# Learned estimates of DFT results for real and hypothetical materials

ML-r²SCAN+rVV10 run on film of KMgF3(100) on Cu2O(110) (remark: this method failed a lab check) finished: work of separation = 0.95 J/m^2
ML-r²SCAN+rVV10 run on film of trigonal GeO2(10-11) on cubic CdS(110) (remark: this method failed a lab check) finished: work of separation = 0.96 J/m^2
ML-r²SCAN+rVV10 run on I4/mmm In(101) on Fm-3m KH(100) (remark: this method failed a lab check) finished: work of separation = 0.42 J/m^2
ML-r²SCAN+rVV10 run on film of Al(100) on GeC(110) (F-43m) (remark: this method failed a lab check) finished: work of separation = 2.68 J/m^2
ML-r²SCAN+rVV10 run on film of Ru(0001) on BaSe3(100) (remark: this method failed a lab check) finished: work of separation = 2.58 J/m^2
ML-r²SCAN+rVV10 run on film of MoSe2(0001) on tetragonal BaTiO3(110) (remark: this method failed a lab check) finished: work of separation = 0.35 J/m^2
ML-r²SCAN+rVV10 run on film of WO3(001) on SrTiO3(110), fit 2 (remark: this method failed a lab check) finished: work of separation = 1.02 J/m^2
ML-r²SCAN+rVV10 run on film of InP(110) on ScF3(110) (remark: this method failed a lab check) finished: work of separation = 0.81 J/m^2